These calculated values have been blurred a little, so none is exact.

System: Ca-doped Cu at 550 K; functional: approximate r2SCAN; grain boundary segregation energy for the lowest-energy site: -1.20 eV.
Entry for Tc-doped Ru at 600 K: approximate r2SCAN Gibbs energy of GB segregation = 0.0 eV.
With the approximate dielectric-dependent hybrid + spin-orbit coupling functional, the CBM of KNbO3 relative to Sr0.5Pb0.5HfO3 for the Sr0.5Pb0.5HfO3–KNbO3 heterointerface, coherently strained to (001)-oriented Sr0.5Pb0.5HfO3 (remark: this method failed a lab check: barrier for electrons) works out to -2.27 eV.
The approximate r2SCAN functional places the minimum computed energy of the pair at 4.64 Å relative to the pair at its shortest separation (total charge 0) for F_O–Ca_La in rhombohedral LaAlO3 (R-3c) at -0.04 eV.
For the interface of In0.5Al0.5As grown on (001) InP, the CBM of In0.5Al0.5As relative to InP expected from approximate r2SCAN is 0.37 eV.
The approximate HSE06 + spin-orbit coupling data give the bulk-to-site segregation energy for C_Si on the film side of the a-Ti0.62Si0.38/Si contact (sample 4, site 11, coordinated by 9 Ti) as about 0.8 eV.
Note that the approximate r²SCAN+rVV10 ideal work of separation (W_sep) for Pnnm FeP2(101) on Fm-3m LiCl(100) is 0.65 J/m2.
With approximate HSE06, the (+/0) thermodynamic transition level above the valence band edge for a vacancy of Si next to a vacancy of Si in diamond cubic Si (Fd-3m) is 0.30 eV.
System: F_i–S_C in 4H-SiC; functional: approximate HSE06; complex binding energy for neutral defects (positive if bound): 3.49 eV.
The approximate r2SCAN result for the (0 0 1) in-plane migration barrier of diffusion of the S_O-V_O complex in titanium oxide TiO2 (P4_2/mnm, rutile, charge state +2) is 2.0 eV.
We consider In for Si in plane 3 (site 1, with 4 Si as neighbours) at a contact of amorphous Ti0.50Si0.50 on Si, sample 3, for which the approximate r²SCAN (VASP, relaxed) change in electron Schottky barrier height is 0.34 eV.
The approximate r²SCAN+rVV10 work of adhesion W_adh for rigid separation for the Mg (0001)–WSSe monolayer (Se side down) interface is 0.6 J/m2.
The value we adopt for the approximate HSE06 metastable (+/0) thermodynamic transition level above the valence band edge of V_O–As_Ge in rutile GeO2 is 3.57 eV.
